Estimates from a network trained on simulations for materials that may not exist (not simulated directly)

Crystal & Symmetry & Case & Method & Remark & Result \\
\hline
Pb$_{0.5}$Ba$_{0.5}$SnO$_{3}$/SrHf$_{0.25}$Zr$_{0.75}$O$_{3}$ interface (substrate: SrTiO$_{3}$(001)) & - & - & an ML model of a dielectric-dependent hybrid with spin–orbit coupling & this method failed a lab check & CBO (SrZr$_{0.75}$Hf$_{0.25}$O$_{3}$ relative to Ba$_{0.5}$Pb$_{0.5}$SnO$_{3}$) 2.23 eV \\
Rh & Fm$\bar{3}$m & dilute limit of Pt doping & ML-DFT-r2SCAN & - & impurity solution energy relative to its pure element -0.08 eV \\
Cu(001) on In2O3(0001) (corundum structure) & - & - & ML-r2SCAN+rVV10 with HSE06 band edges & - & Schottky barrier Φ$_{n}$ -0.30 eV \\
GaCr5Se8 & F-43m & - & ML-DFT-r2SCAN & - & B$_{0}$ 75 GPa \\
Ca$_{2}$TiSnN$_{4}$ & P2/c & - & ML-r2SCAN+D3 & - & modulus of rigidity (G) 113 GPa \\
interface between Ni (111) and Ti-terminated Ti$_{2}$AlN (0001) & - & - & ML-r2SCAN+rVV10 & this method failed a lab check & separation work 5.62 J m-2 \\
amorphous Bi41Fe32Pb27 oxide & - & - & ML-DFT-r2SCAN & a learned potential made the glass & DC dielectric constant 20.9 \\
CoRh$_{2}$Se$_{2}$ & Ibam & neutral Rh vacancy (V$_{\mathrm{Rh}}$), Rh-rich & ML-DFT-r2SCAN & - & formation energy 0.36 eV \\
YAgTh$_{2}$Te$_{6}$ & C2/m & - & ML-DFT-r2SCAN & - & ε$_{elec}$ from r2SCAN 8.9 \\
Cu$_{3}$AgP$_{8}$ & P2$_{1}$/c & - & ML-r2SCAN and r2SCAN+rVV10 & - & high-frequency dielectric constant 13.9 \\
ZnSiF$_{6}$ & R$\bar{3}$ & F self-interstitial (F$_{\mathrm{i}}$), in the growth that favours it most & ML-r2SCAN with HSE06 band edges & further charges may be stable & E$_{form}$ (E$_{F}$ at midgap) 1.84 eV \\
GeSn$_{15}$C$_{16}$ & I$\bar{4}$3m & temperature: 300 & ML-DFT-r2SCAN & - & average lattice thermal conductivity κ$_{L}$ at 300 K without isotope scattering (Boltzmann transport equation, r2SCAN) 77 W m⁻¹ K⁻¹ \\
CaLaPd$_{4}$Al$_{2}$ & P$\bar{6}$m2 & paired Ca-on-La and La-on-Ca antisites, charge: 0 & ML-DFT-r2SCAN & - & antisite pair formation energy (nearby sites) 0.05 eV \\
K$_{6}$CuSe$_{3}$Cl$_{4}$O$_{5}$ & P$\bar{1}$ & - & ML-r2SCAN+rVV10 & - & B$_{0}$ 21.0 GPa \\
Bi$_{2}$Al$_{4}$O$_{9}$ (100) [Pbam]/InP (100) [F$\bar{4}$3m] stack, coincidence cell 2 & - & - & ML-r2SCAN+rVV10 & this method failed a lab check & ideal work of separation (W$_{sep}$) 0.94 J m-2 \\
Sr$_{6}$Al$_{2}$FeGe$_{3}$ & P3m1 & - & ML-DFT-r2SCAN & - & predicted band gap 0.00 eV \\
MgCTeO$_{6}$ & P$\bar{3}$1c & - & ML-DFT-r2SCAN & without LO-TO splitting & maximum zone-center phonon frequency (no LO-TO splitting) 1132 cm⁻¹ \\
monolayer WSSe (S side down) on TiN(100) & - & - & ML-r2SCAN+rVV10 & - & work of adhesion W$_{adh}$ for rigid separation 0.69 J m-2 \\
Si$_{3}$S$_{5}$ & P$\bar{1}$ & - & ML-DFT-HSE06 & - & predicted band gap 3.31 eV \\
Ba6LuFe(BO3)6 & R-3 & - & ML-DFT-HSE06 & - & high-frequency dielectric constant 3.23 \\
LuVO4 & I41/amd & Mo on V's site, in the growth that favours it most & ML-r2SCAN with HSE06 band edges & further charges may be stable & E$_{form}$ (E$_{F}$ at midgap) -1.11 eV \\
I4/m Nb5Te4(110) on Fm-3m MgO(100) & - & - & ML-r2SCAN+rVV10 with HSE06 band edges & this method failed a lab check & Schottky barrier Φ$_{n}$ 3.57 eV \\
CaRuGe$_{3}$ & I4mm & - & ML-DFT-r2SCAN & without LO-TO splitting & maximum zone-center phonon frequency (no LO-TO splitting) 270 cm⁻¹ \\
1L-GaSe on a TiTe$_{2}$ electrode & - & - & ML-r2SCAN+rVV10 & - & work of adhesion W$_{adh}$ for rigid separation 0.25 J m-2 \\